Machine-learning estimates, not calculations

crystal, method, remark, result
CuPd(110) on top of ε-TaN-type TaN(11−20), ML-estimated r2SCAN+rVV10, "this method has passed no lab check, and failed one on pairs that react", work of interfacial separation per unit area 2.2 J m-2
P63/mmc C(0001) on I-42d CuGaS2(101), ML-estimated r2SCAN+rVV10, this method failed a lab check: work of separation, interface separation energy 0.29 J m-2
film of VRh3(100) (Pm-3m) on KMnF3(100) (Pm-3m), ML-estimated r2SCAN+rVV10, this method failed a lab check: work of separation, interface separation energy 1.72 J m-2
film of PrB6(111) (Pm-3m) on TiTe2(0001) (P-3m1), ML-estimated r2SCAN+rVV10, -, interface separation energy 0.5 J m-2
film of Al(110) (Fm-3m) on Ti3AlC(100) (Pm-3m), ML-estimated r2SCAN+rVV10, -, interface separation energy 2.73 J m-2
film of NiS(02-21) (R3m) on HoS(100) (Fm-3m), ML-estimated r2SCAN+rVV10, -, interface separation energy 1.68 J m-2
Cmcm NiB(110) on C2/m Zn2V2O7(110), ML-estimated r2SCAN+rVV10, this method failed a lab check: work of separation, interface separation energy 1.42 J m-2
film of Sn(110) (I41/amd) on KLaTe2(11-20) (R-3m), ML-estimated r2SCAN+rVV10, this method failed a lab check: work of separation, interface separation energy 0.69 J m-2
film of Ti(10-10) (P63/mmc) on Ru(10-11) (P63/mmc), ML-estimated r2SCAN+rVV10, -, interface separation energy 6.12 J m-2
film of NbRh3(100) (Pm-3m) on SrCN2(11-20) (R-3m), ML-estimated r2SCAN+rVV10, this method failed a lab check: work of separation, interface separation energy 1.17 J m-2
P-3m1 HfTe2(0001) on Cmcm Hf3AlN(010), ML-estimated r2SCAN+rVV10, -, interface separation energy 1.85 J m-2
I4/mmm NbPd3(001) on Cmcm Hf3AlN(001), ML-estimated r2SCAN+rVV10, -, interface separation energy 4.32 J m-2